Formula, Symmetry, Case, Functional, Remark, Result
(110)-oriented Ni5Te4 surface, No. 87, -, ML-RPBE, -, adsorption energy of H by RPBE 0.19 eV
CeNa2PbSe4, No. 10, -, ML-r2SCAN+rVV10, -, hole mass 1.00 m_e
CaNi2Si2Y, No. 99, -, ML-r2SCAN, -, plasma frequency 3.87 eV
Re(0001) [P6_3/mmc] contact on HfZrO4(001) [P2_1] [ferroelectric hafnia (100)], -, -, ML-r2SCAN+rVV10 with HSE06 band edges, this method failed a lab check, electron barrier 1.67 eV
AgAs2CaZn, No. 156, -, "ML-r2SCAN, quasi-harmonic to first order", -, mean linear thermal expansion at 300 K by r2SCAN 15.5 10⁻⁶/K
Fe3GaO8Sr2, No. 123, "neutral strontium vacancy (V_Sr), at the Sr-rich extreme", ML-r2SCAN+U, -, formation energy 7.56 eV
ZrRhGa, P-62m, -, ML-PBEsol, -, shear modulus 56 GPa
AgGaO4Pd, No. 74, -, ML-r2SCAN+U, without LO-TO splitting, highest zone-center phonon frequency 628 cm⁻¹